These calculated values have been blurred a little, so none is exact

crystal  space group  case  functional  remark  result
sapphire (Al2O3)  -  Cl on O's site next to Hf on Al's site  approximate HSE06  the host may rearrange around Cl_O–Hf_Al(-2); the host may rearrange around Cl_O–Hf_Al(-3); some electrons of Cl_O–Hf_Al(-3) may be the host's own; a lower state of Cl_O–Hf_Al(-3) may be missing  ε(-2/-3) above the valence band maximum 8.37 eV
SiC  F-43m  O on Si moving with a neighbouring V_Si carrying total charge 0, 3C, unpaired electrons: 2  approximate r2SCAN  The search reached its limit of time before it had tried every likely hop, so a lower path is likelier than usual; In r2SCAN the search met a form with two or more host atoms on other elements' sites, 4.7 eV under the path's top; The r2SCAN search in 128 sites also met a path whose top is at only about 6.1 eV; If the spin changes on the way, to 0 unpaired electrons, the barrier in r2SCAN could be as low as 4.90 eV, or lower if opposite spins part; If the spin changes on the way, to 0 unpaired electrons, the barrier in HSE06 could be as low as 5.23 eV, or lower if opposite spins part; In r2SCAN, in the smaller cell, this record's own spin lies at only 5.03 eV at the highest saddle of the path with 0 unpaired electrons  energy barrier for diffusion (excluding formation) (in all three dimensions) 6.87 eV
wurtzite GaN  -  Sc on the Ga site beside Mn replacing a Ga atom  approximate HSE06  -  binding energy (positive if they attract) (Mn_Ga(-1) + Sc_Ga(0) → Mn_Ga–Sc_Ga(-1)) -0.02 eV
InGaAs2  -  Cl atom at an interstitial site carrying total charge -1, ordered zinc-blende  approximate r2SCAN  The lowest form's or the saddle's largest moves, in the smaller cell and then in HSE06, add up to over 0.8 Å, so HSE06's value is less sure  migration barrier (within the (0 0 1) plane) 0.73 eV
HfZrO4  Pc  Al on Hf's site next to Mg on Hf's site, an ordered alloy  approximate HSE06  the host may rearrange around Al_Hf–Mg_Hf(-1)  binding energy (positive if they attract) (Al_Hf(0) + Mg_Hf(-1) → Al_Hf–Mg_Hf(-1)) 1.66 eV
monoclinic HfO2  -  Ca_Hf-N_O complex  approximate HSE06  the host may rearrange around Ca_Hf–N_O(+5); Ca_Hf–N_O(+5) may not be converged; the host may rearrange around Ca_Hf–N_O(+4); Ca_Hf–N_O(+4) may not be converged  charge transition level (+5/+4) below the conduction band minimum 5.77 eV
β-Ga2O3  -  nearest-neighbor pair of a S_O substitution and a N atom occupying an O site  approximate HSE06  N_O–S_O(+5) may not be converged; the host may rearrange around N_O–S_O(+5); S_O(+4) may not be converged; the host may rearrange around S_O(+4)  binding energy of the +5 complex 0.82 eV
HfSiO4  I41/amd  complex of N replacing an O atom and a vacancy on the O site  approximate HSE06  the host may rearrange around N_O–v_O(+7); N_O–v_O(+7) may not be converged; the host may rearrange around N_O–v_O(+6); N_O–v_O(+6) may not be converged  thermodynamic +7/+6 level above the valence band 0.1 eV
La2O3  P-3m1  migration of interstitial nitrogen, hexagonal, charge +3  approximate HSE06  -  migration barrier (within the (0 0 1) plane) 0.89 eV
germanium  -  complex of C at a Ge site and a Li atom at an interstitial site  approximate HSE06  -  binding energy of the neutral pair -0.23 eV
silicon  -  Bi on Si's site next to Pt on Si's site  approximate HSE06  -  ε(+1/0) − E_V 0.43 eV